Estimates for ideal, clean interfaces

| Crystal | Theory | Remark | Interfacial work of separation [J m⁻²] |
|---|---|---|---|
| cubic LuS(100)/tetragonal WO3(001) | ML-r²SCAN+rVV10 | this method failed a lab check: work of separation | 1.97 |
| Li(110) on B-ended Mo2B(001) (CuAl2 structure) | ML-r²SCAN+rVV10 | this method has passed no lab check, and failed one on pairs that react | 2.4 |
| cubic HoTl(100)/cubic LaN(100) | ML-r²SCAN+rVV10 | this method failed a lab check: work of separation | 2.25 |
| Im-3m Li(100) on Fd-3m Si(111) | ML-r²SCAN+rVV10 | this method failed a lab check: work of separation | 2.46 |